Neural-network predictions.

When Ir(001) on NaCl(001) (rock salt structure) is calculated with ML-r2SCAN+rVV10 with HSE06 band edges, the Schottky barrier Φn is 3.17 eV. We ran ML-r2SCAN+rVV10 with HSE06 band edges on Pt(001) in contact with C(111) (diamond structure) and found that its Schottky barrier Φn is 3.97 eV. When Cu(111) on KBr(110) (rock salt structure) is calculated with ML-r2SCAN+rVV10 with HSE06 band edges, the Schottky barrier Φn is 2.30 eV. We ran ML-r2SCAN+rVV10 with HSE06 band edges on TiN(001) in contact with ZnWO4(010) (wolframite structure) and found that its Schottky barrier Φn is 0.16 eV. We ran ML-r2SCAN+rVV10 with HSE06 band edges on Sb(0001) in contact with TeO2(101) (paratellurite structure) and found that its Schottky barrier Φn is 1.66 eV. When Zn(0001) in contact with SiO2(0001) (quartz structure) is calculated with ML-r2SCAN+rVV10 with HSE06 band edges, the Schottky barrier Φn is 2.30 eV. When Ni(001) on Al2SiO5(101) (andalusite structure) is calculated with ML-r2SCAN+rVV10 with HSE06 band edges, the Schottky barrier Φn is 2.90 eV. We ran ML-r2SCAN+rVV10 with HSE06 band edges on NiAl(110) in contact with SrSnO3(001) (orthorhombic perovskite structure) and found that its Schottky barrier Φn is 0.08 eV.